These calculated values have been blurred a little, so none is exact

approximate HSE06 run on baddeleyite-type hafnia, Ca_Hf–Ta_Hf complex (remark: the host may rearrange around Ca_Hf(0)) finished: binding energy (neutral pair from neutral constituents, isolated defects minus complex) = 3.62 eV